# Properties predicted by machine learning for materials that may not exist (not simulated directly)

[ML-r2SCAN and r2SCAN+rVV10] Rb3KBr4 in Cmmm: static εr = 4.82
[ML-r2SCAN+rVV10] bilayer MnSe3 (remark: this method failed a lab check): work of adhesion (Wad) = 0.368 J/m2
[ML-HSE06+SOC] ZnTe/Zn0.625Cd0.375S0.5Te0.5 interface, coherently strained to (001)-oriented ZnTe (remark: this method failed a lab check): conduction band offset Ec(Zn0.625Cd0.375S0.5Te0.5) − Ec(ZnTe) = -0.74 eV
[ML-r2SCAN+D4] YSbSe4 in #11, (001) surface plane: vacuum work function = 5.72 eV
[ML-r2SCAN+rVV10 with HSE06 band edges] Pd3Sn(100) on AcBr3(10-11) (remark: this method failed a lab check): φBn = 2.09 eV
[ML-r2SCAN+rVV10] Sb8Se3O9 in P-1, (01-1) surface: surface energy σ = 0.31 J/m2
[ML-r²SCAN] SrAu2 in #191: shear modulus of elasticity = 18.5 GPa
[ML-HSE06] Fe6H in #123: predicted E_gap = 0.00 eV
[an ML model of a learned potential] a-Si0.88Y0.12O1.2N0.49: mass density ρm = 2.86 g/cm3
[ML-r2SCAN+rVV10] a-Al0.73La0.27O0.86N0.42 (remark: a learned potential made the glass): Young's modulus (Y) = 127 GPa
[ML-r²SCAN] W5RuPt4 in #123, (115) surface plane: Ead of H using r²SCAN = -0.90 eV
[ML-r²SCAN] Ba5AuIn4 in #123, (001) surface plane: vacuum work function = 3.14 eV
[ML-r²SCAN] SrBe(SO4)2 in C2/m: predicted E_gap = 6.91 eV
[ML-r2SCAN+rVV10] Ho2MgTe4 in #70, at 300 K: isotopically pure κph = 2.05 W/(m K)
[ML-r2SCAN+rVV10] Cs2CuBaS4 in Fddd, (011) surface: surface energy σ = 0.28 J/m2
[ML-r2SCAN+rVV10] a-Hf0.74Al0.18La0.08O0.34N1.02 (remark: a learned potential made the glass): material density = 8.87 g/cm3